At the ML-r²SCAN with HSE06's shift level, glassy Zr-Si-Ba-O (cation ratio Zr:Si:Ba = 63:24:13) (remark: a learned potential made the glass; this method failed a lab check) shows an estimated Tauc gap of 5.4 eV.

At the ML-r2SCAN level, the (001) surface of ScInP2O8 in I-4m2 shows a surface energy of 1.0 J/m².

At the ML model of the study of adsorption in HSE06+D4 (starting from r²SCAN+rVV10's structures) level, the (21-2) surface of Mn5Si4O14 in P-1 shows an adsorption energy of S by HSE06+D4 of 0.0 eV.

At the ML-r2SCAN level, ZnZr2MgGe4Sb4 in R-3 (remark: without LO-TO splitting) shows a highest zone-center phonon of 241 cm⁻¹.

At the ML model of a dielectric-dependent hybrid+SOC level, PbSn0.5Ti0.5O3/YGaO3 on SrTiO3(001) (remark: this method failed a lab check) shows a hole barrier from the first layer into the second of 1.1 eV.

At the ML-r2SCAN level, NbCrN on top of silicon(111) shows an interface energy of 0.4 J/m².

According to ML-r²SCAN+rVV10, the (0001) surface of Cu2TiCl6 in P-31c has an ionization energy of 5.9 eV.

At the ML-r²SCAN+rVV10 level, InNbZr3Br2Cl2O8 in C2 shows a hole mass of 1.9 m_e.

At the ML-r²SCAN+rVV10 level, glassy B-Nb-O (cation ratio B:Nb = 70:30) (remark: a learned potential made the glass) shows a Young's modulus of 45 GPa.

At the ML-r2SCAN level, PbClF in P4/nmm shows an electronic permittivity by r2SCAN of 4.3.

According to ML-r2SCAN, Ba7In3Si9As6Au2 in I4mm has a phonon-limited resistivity at 300 K of 81 μΩ cm.

At the ML-r2SCAN level, the (111) surface of Zn4CdO5 in I4/mmm shows a work function of 4.8 eV.

According to ML-r²SCAN with HSE06 band edges, nickel antimonide on top of germanium(111) (remark: this method failed a lab check) has an electron barrier of 0.6 eV.

At the ML-r²SCAN with HSE06 band edges level, a Ca_Ge center in Ca2GeO4 in Pbam (under the most favorable growth conditions for the defect) (remark: further charges may be stable) shows a formation energy with Fermi level in mid gap of 1.4 eV.

According to ML-r²SCAN+rVV10, a film of lithium fluoride (100) on CaMg2As2(0001) (remark: this method failed a lab check) has a work of separation of 0.5 J/m².

According to ML-r²SCAN+rVV10, NaAgRe2O8 in C2/m has an estimated band gap of 3.0 eV.

According to ML-RPBE, the (10-10) surface of AgPd2Ca3 in P3212 has an adsorption energy of H by RPBE of -0.4 eV.

According to ML-r²SCAN+rVV10, a film of titanium nitride (100) on InGa3N4(010) [wurtzite (11-20)] (remark: this method failed a lab check) has a work of separation of 1.6 J/m².

According to ML-r²SCAN+rVV10, without spin-orbit coupling, over all directions, GdNdO3 in R-3c has an electron effective mass of 1.5 electron masses.

According to ML-PBEsol, the (111) surface of MnTi2Sc in F-43m has a surface energy of 1.7 J/m².

At the ML-r2SCAN level, PbGe7O16 in Cmmm (temperature: 300) shows a mean lattice thermal conductivity with one isotope of each element at 300 K by the Boltzmann equation in r2SCAN of 22 W/(m K).

At the ML-r2SCAN level, Ga4Pd3Nb in Pm shows an estimated band gap of 0.0 eV.

According to ML-r²SCAN+rVV10, a bismuth(0001)/barium fluoride (111) (fluorite structure) stack (remark: this method failed a lab check) has a work of separation of 0.2 J/m².

According to ML-r2SCAN, MgB2C2 in Cmce has an electron effective mass of 0.5 electron masses.